ML estimates for possibly hypothetical materials.

[ML-r2SCAN+rVV10 with HSE06 band edges] Ag(001) in contact with scheelite-structured SrMoO4(112): n-type barrier height = 0.98 eV
[ML-r2SCAN+rVV10 with HSE06 band edges] Ir(001) in contact with fluorite-structured BaF2(111): n-type barrier height = 4.16 eV
[ML-r2SCAN+rVV10 with HSE06 band edges] CuZn(110) in contact with rhombohedral trifluoride-structured AlF3(01−12): n-type barrier height = 1.95 eV
[ML-r2SCAN+rVV10 with HSE06 band edges] Sn(100) in contact with monoclinic tungsten trioxide-structured WO3(−101): n-type barrier height = 0.00 eV